{"compound": "Y₃Ga₂Al", "space_group": "Pnma, #62", "system": "(100)-oriented surface", "method": "ML-RPBE", "RPBE-calculated hydrogen adsorption energy ΔE_H* [eV]": -0.8}
{"compound": "amorphous Al₁₆.₃Hf₁₀.₉Y₅.₁Ta₄O₆₃.₈", "method": "ML-r2SCAN", "remark": "a learned potential made the glass", "static relative permittivity": 15}